Learned estimates of DFT results for materials that may not exist:

crystal	space group	case	functional	remark	result
orthorhombic RbSn₃As₃	Pnma	vacancy on the Rb sublattice	ML-HSE06	further charges may be stable	acceptor ionization energy (0/-1) 0.02 eV
MnV2O5	Cmcm	-	ML-r2SCAN+U	without LO-TO splitting	ω_max(Γ) 788 cm-1
monoclinic KInTe₃S₂	Pc	-	ML-r2SCANh	-	ε(0) 13.9
tetragonal Sc₁₀In₃Co₂RhC₇	P4mm	-	ML-r2SCAN	-	compression modulus 115 GPa
1L GeSe on a Cd(0001) electrode	-	-	ML-r2SCAN+rVV10 with HSE06 band edges	this method failed a lab check	Schottky barrier height for electrons 0.67 eV
In₀.₁₂₅Ga₀.₈₇₅As₀.₃₇₅Sb₀.₆₂₅/GaAs heterojunction grown on InP(001)	-	-	ML-HSE06 + SOC	this method failed a lab check	valence band offset of the first layer with respect to the second layer 0.40 eV
tetragonal Sr₂AlGeI₆Cl₂	P-4	-	ML-r2SCAN+rVV10	-	compression modulus 16.6 GPa
orthorhombic BeSnAsP	I2₁2₁2₁	N-for-As substitution	ML-HSE06	further charges may be stable	charge-state transition level (+1/0) referenced to the VBM 0.01 eV
triclinic Bi₃SbW₂O₁₂	P1	-	ML-r2SCAN	-	mh* 3.7 m_0
monoclinic MnGa₂O₄·2H₂O	C2/c	-	ML-r2SCAN+U+rVV10	without LO-TO splitting	ω_max(Γ) 3525 cm-1
Re solute in Cu at 800 K	-	-	ML-r2SCAN	-	grain boundary segregation free energy -0.26 eV
hexagonal Y₂BePtO₆	P6₃/mmc	-	ML-r2SCAN+U	without LO-TO splitting	ω_max(Γ) 853 cm-1